Formula & Symmetry & System & Theory & E$_{vac}$ − E$_{VBM}$ [eV] \\
\hline
ZnW$_{2}$O$_{6}$ & P-1 & (100) surface plane, from the bulk band edges & ML-r²SCAN+U & 5.3 \\
Cs$_{2}$Zn$_{2}$Ge$_{3}$O$_{8}$ & P1 & (100) surface plane, from the bulk band edges & ML-hybrid DFT (HSE06) & 5.6 \\
BaLaSbO5 & P-1 & (100) surface, from the bulk band edges & ML-hybrid DFT (HSE06) & 5.7 \\
Na2NbAsO6 & Ima2 & (101) surface, from the bulk band edges & ML-DFT (r2SCAN) & 6.2 \\
Sr$_{5}$Mn$_{2}$Ge$_{2}$WO$_{16}$ & P-1 & (100) surface plane, from the bulk band edges & ML-r²SCAN+U & 6.6 \\
Ag$_{2}$FeGaO$_{4}$ & P-3m1 & (01-11) surface plane, from the bulk band edges & ML-DFT (r2SCAN) & 5.0 \\
HgBSe$_{2}$ & R-3 & (10-11) surface plane, from the bulk band edges & ML-hybrid DFT (HSE06) & 5.9 \\
Ge$_{3}$(FeN$_{3}$)$_{2}$ & Pnnm & (001) surface plane, from the bulk band edges & ML-hybrid DFT (HSE06) & 6.4 \\
MgNi$_{3}$Mn$_{2}$O$_{8}$ & Imm2 & (11-1) surface plane, from the bulk band edges & ML-r²SCAN+U & 5.5 \\
CdIn$_{2}$GeN$_{4}$ & I-4 & (100) surface plane, from the bulk band edges & ML-DFT (r2SCAN) & 5.6 \\
ScHgO$_{2}$(SeO$_{3}$)$_{2}$ & P2$_{1}$/c & (010) surface plane, from the bulk band edges & ML-hybrid DFT (HSE06) & 8.7 \\
SeO$_{3}$ & P2$_{1}$/c & (10-1) surface plane, from the bulk band edges & ML-hybrid DFT (HSE06) & 10.6 \\
Zn3P2S8 & I-4m2 & (001) surface, from the bulk band edges & ML-DFT (r2SCAN) & 6.3 \\
AlIn$_{6}$Ga$_{2}$Ag$_{9}$Se$_{18}$ & C2 & (11-1) surface plane, from the bulk band edges & ML-hybrid DFT (HSE06) & 6.0 \\
CsMgF3 & Pm-3m & (110) surface, from the bulk band edges & ML-hybrid DFT (HSE06) & 9.7 \\
Sr$_{2}$CuInO$_{3}$Se & P4/nmm & (001) surface plane, from the bulk band edges & ML-hybrid DFT (HSE06) & 4.2 \\